| Crystal | Symmetry | Method | Optical absorption per unit volume of a small spherical particle in water between 400 and 700 nm [μm²/μm³] |
|---|---|---|---|
| Co8Ni27Pt9Rh4 | #215 | ML-r2SCAN meta-GGA | 12.7 |
| Ge3Ni2Y3 | #189 | ML-r2SCAN meta-GGA | 15.0 |